Estimates, from a fitted model

For each compound: ML-estimated forbidden gap [eV]; ML-estimated Youngs modulus [GPa]; ML-estimated enthalpy of formation from the elements [eV/atom]
Cs3Sb1.91Bi0.09Br9: 2.49 18 -1.3
AgSe3TmZn: 1.88 62 -1.2
tetragonal NaK3Sn3S8 (P4/nbm, tetragonal): 2.72 28 -1.0
trigonal AlPrTeO6 (P312, trigonal): 4.71 190 -2.7
InAs0.75Sb0.25: 0.20 66 -0.24
K5GeAs3: 1.08 24 -0.54
La3Te7SnBi: 0.40 58 -1.2
MnFe4NiO8: 1.51 160 -1.7
Ga0.7In0.3As0.134Sb0.866: 0.49 73 -0.21
LiBi3Br0.08Cl1.92O4: 3.29 60 -1.5
orthorhombic SmDySe3 (Cmcm, orthorhombic): 1.53 80 -2.1
Ag0.5Si0.1Ge0.9Pb1.75Se4: 1.25 39 -0.40
Y4SnS7: 2.09 80 -2.0
monoclinic KHoSnSe4 (P21, monoclinic): 1.87 32 -1.3
Pnma DyAlSnO4: 3.36 140 -3.0
ZnPNO2: 5.04 130 -1.7
HgAl4Sb4Te: 1.37 66 -0.26
SmAgZrS4: 1.72 65 -1.6
hexagonal YTlS2 (P63/mmc, hexagonal): 2.11 68 -1.7
Ag1.98Ba0.02SrGeS4: 1.82 47 -0.9
Cs3B6ClO10: 6.76 71 -2.6
Mg2ScZn8GaS13: 3.31 74 -1.2
Zn0.97Cu0.03O: 3.20 120 -1.8
Nb2Sn1.98Ti0.02O7: 2.44 110 -2.3
Rb2SrAs2Se11: 1.84 24 -0.64
KZrAgS3: 1.88 54 -1.4
Ga8SbAs6.65O0.35: 0.94 100 -0.40
Ga4Ag2Te7: 1.17 50 -0.37
Dy2Mo3O10.8S1.2: 2.65 72 -2.5
SrMgFe4Se8: 0.43 41 -0.76
cubic Cu4Ti0.9V0.1Se4 (F-43c, cubic): 1.02 73 -0.54
NaLiZnTe2: 2.09 30 -0.9